The following values are all machine-learning estimates of the named functional's results, rather than calculations or measurements. Some random noise has been added.

The ML-r2SCAN data give the energy of segregation (dopant at the optimal interface site minus dopant in the semiconductor) for an extra Co atom between lattice sites placed at the HfSi-on-Ge(110) interface (remark: an idealized interface) as -2.9 eV.
For reference, the ML-r2SCAN+rVV10 work of separation (relaxed separated slabs minus the joined interface, per unit area, with the impurity on its preferred side) for the Mo(110)-on-baddeleyite-type HfO2(111) interface carrying 0.43 ML of H (remark: this method failed a lab check: a work of adhesion's change between two substrates) is 1.39 J/m².
For reference, the ML-r2SCAN relaxed separation work for an overlayer of Rh(111) on baddeleyite-type ZrO2(-111) with Cr at 11.3 atoms per nm² at the buried interface (remark: not checked against measurements) is about 1.86 J/m².
With ML-HSE06, the pairing energy (isolated neutral defects minus neutral pair, positive if bound) for B on the Si sublattice directly beside an interstitial Hf atom in SiGe, ordered as zinc blende (the real alloy is random) is 1.3 eV.
Going by ML-HSE06, the pairwise binding energy for a single Mn atom replacing Si directly beside Br occupying one Ge site in SiGe (remark: all defects neutral) should be about 2.7 eV.
The ML-HSE06 result for the binding energy (drop in energy from two distant neutral defects to one neutral pair) of InGaZnO4 (P2/m) containing an extra Ta atom between lattice sites and Ba substituting for Zn as nearest neighbours is -0.13 eV.
